Estimates, from a fitted model

Columns: ML-estimated band gap E_g [eV]; ML-estimated highest zone-center phonon frequency [cm⁻¹]; ML-estimated volume per atom [Å³]; ML-estimated thermal conductivity [W m⁻¹ K⁻¹]; ML-estimated incompressibility [gigapascals]
Al0.88In0.12P: 2.4 460 21.1 17.0 85
Cs3Nb2PSe11: 1.5 430 31.6 0.59 15.7
LiGa(SiS3)2: 3.7 590 21.0 2.03 34.6
SrY2NiO5: 2.5 770 13.00 2.83 138
In0.99Ga0.01Co0.01P0.99: 1.4 330 25.3 24.1 68
Rb2IrO3: 0.54 660 18.56 1.91 46.8
AgGaS0.2Se1.8: 1.9 320 23.9 0.60 53
SrAuO2F: 2.6 710 15.27 1.94 78
NaPrGeSe4: 2.2 290 27.2 0.92 28.7
Sr5Bi2.76Al0.24: 0.31 180 37.4 0.74 33.4
K7SbTe2Pd3O14: 1.8 730 15.98 1.52 53
GdCu2.97Ag0.03S3: 1.7 330 17.68 0.94 77
Dy0.196Gd0.784Ca0.01Tb0.01BiO3: 3.2 650 15.67 1.15 89
Cs3Ge4S9Hg4F9: 3.3 580 22.9 0.61 23.3
DyCu0.01Ag0.99Te2: 1.2 160 29.1 0.81 45.1
Li2Co3(TeO3)4: 3.3 790 13.65 1.65 46.6
Li2O9Ti3.6Zr0.4: 3.5 830 10.80 2.69 136
Y8Te7S5: 1.6 270 29.1 1.95 51
GeO0.25Te0.75: 0.68 440 25.8 1.11 29.5
Fe4CuP12: 0.34 500 13.57 12.7 150
La2Ta9Cu5O28: 2.5 880 12.47 1.86 173
Mg0.68Mn0.32SiN2: 4.3 980 11.05 9.9 177
Cs2Pt(BrO3)6: 2.7 850 16.88 1.16 19.4
Rb2SnI5.5Br0.5: 1.3 180 42.5 0.376 11.1
Ag2CdZn3Al2Se8: 2.2 370 24.0 0.91 59
NaSb3(SeO6)2: 4.1 920 13.95 2.49 52
Na6SrO4: 3.8 400 14.83 3.51 57
Lu0.41Pr0.59VO4: 3.4 900 13.96 5.7 121
CsB3P2S10: 3.5 910 23.2 1.72 16.0
KYP2S7: 3.0 590 24.3 1.09 22.4
GeH3: 6.4 2400 13.79 6.4 6.6
Si1.7Ge0.3N2O: 5.8 1100 12.04 19.0 129